Machine-learning estimates, not calculations

When Pm-3m NbRh3(110) on Fm-3m Pt(100) is calculated with ML-r²SCAN+rVV10, the ideal work of separation (W_sep) is 5.49 J/m2.

We ran ML-r²SCAN+rVV10 on Co2Al9 (001) [P21/c] on top of CoPt (001) [P4/mmm] and found that its ideal work of separation (W_sep) is 5.77 J/m2.

When Fd-3m LaMg2(100) on Pm-3m BaZrO3(100) is calculated with ML-r²SCAN+rVV10 (remark: this method failed a lab check: work of separation), the ideal work of separation (W_sep) is 1.83 J/m2.

We ran ML-r²SCAN+rVV10 on Y3Ge4 (001) [Cmcm] on top of ZrTe3 (10-1) [P21/m] and found that its ideal work of separation (W_sep) is 1.47 J/m2.